Approximate values: calculated results with some random noise added.

Note on the Σ9(221) Rh GB interstitially co-doped with Cl (position 1) and Si (position 2): average segregation energy per defect with approximate LDA (Quantum ESPRESSO, on a learned potential's structure) is -1.7 eV.
When migration of the Ni_W–Vac_W pair in bcc W is treated with approximate r2SCAN, the Q (diffusion) is about 4.91 eV.
Note on a vacancy of O next to interstitial H in hexagonal La2O3 (P-3m1) (remark: the atom fills the vacancy): complex binding energy (energy cost of separating the pair) for neutral pair from neutral constituents with approximate HSE06 is about 2.65 eV.
With the approximate HSE06 functional, the metastable trap level Et − Ev (0/−1) for Ga on Zr's site next to Sc on Zr's site in monoclinic ZrO2 (P21/c) (remark: the host may rearrange around Ga_Zr–Sc_Zr(0)) works out to 1.7 eV.
For Ca_Ga-Li_Ga in monoclinic Ga₂O₃, approximate HSE06 gives the trap depth Ec − Et (−2/−3) as 1.15 eV.
[approximate r2SCAN] The barrier to migration along the (0 0 1) plane for migration of the Al_Ti–Vac_Ti pair in C54 TiSi₂ is 3.92 eV.
Our approximate r2SCAN estimate of the energy of segregation from the silicon interior to the interface for the GaP/Si(001) heterojunction with Mg replacing an interfacial Si atom (sheet concentration of 1.69×10¹⁴ atoms/cm²) is about -1.3 eV.
Property: interfacial segregation energy relative to bulk Si₀.₅Ge₀.₅; system: Bi_Ge or Bi_Si at the Si₀.₅Ge₀.₅/Ge(001) heterointerface (sheet concentration of 1.55×10¹⁴ atoms/cm²) (remark: the alloy is an ordered stand-in); approximate r2SCAN value: about 0.05 eV.
The approximate r2SCAN interfacial segregation energy relative to bulk In₀.₂₅Ga₀.₇₅As for interstitial Cu at the In₀.₂₅Ga₀.₇₅As/GaAs(001) interface (sheet concentration of 0.78×10¹⁴ atoms/cm²) is 0.10 eV.
For Sc in place of Al, Ga or In at the interface of In0.5Al0.5As on In0.5Ga0.5As(001) (0.72×10¹⁴ per cm²), the interfacial segregation energy relative to bulk In₀.₅Al₀.₅As expected from approximate r2SCAN is about -0.04 eV.
Note on Mn in the Cu matrix (T = 900 K): intergranular segregation free energy with approximate r2SCAN is -0.1 eV.
Q: What is the approximate HSE06 trap level Et − Ev (−1/−2) for Zn_Al-Zn_Al in corundum (Al₂O₃)? A: 1.52 eV.
Turning to Hf_Y-Si_Y in bixbyite Y₂O₃, the approximate HSE06 trap depth Ec − Et (−1/−2) amounts to 0.1 eV.
The approximate HSE06 functional places the complex binding energy (energy cost of separating the pair) for neutral pair from neutral constituents for Mg_Hf-Fᵢ in monoclinic HfO₂ (P2₁/c, #14) (remark: Mg_Hf–F_i(-1) can rearrange into a lower defect; Mg_Hf–F_i can rearrange into a lower defect; the host may rearrange around F_i(0); F_i can rearrange into a lower defect) at 0.8 eV.
Approximate r2SCAN+rVV10 predicts the ideal work of separation (W_sep) for CoAl(110) in contact with W₂C(111) to be about 3.94 J/m2.
For reference, the approximate dielectric-dependent hybrid + SOC hole barrier from SrHf₀.₅Ge₀.₅O₃ into PbZr₀.₅Ti₀.₅O₃ for SrHfₓGe₁₋ₓO₃ (x = 0.5)/PbZrₓTi₁₋ₓO₃ (x = 0.5), pseudomorphic on SrHf₀.₅Ge₀.₅O₃(001) is -1.44 eV.
Within approximate r2SCAN (VASP, unrelaxed), the segregation energy relative to the bulk for sample 6 of the Si/amorphous Ti₀.₅₀Si₀.₅₀ junction with Si replaced by Ga at site 1 of the film (neighbour shell of 2 Ti and 4 Si) comes to -0.68 eV.
Applied to P42/mnm MgF2(101) on P63/mmc WSe2(0001), approximate r2SCAN+rVV10 with HSE06 band edges gives the electron barrier from WSe₂ into MgF₂ as 2.6 eV.
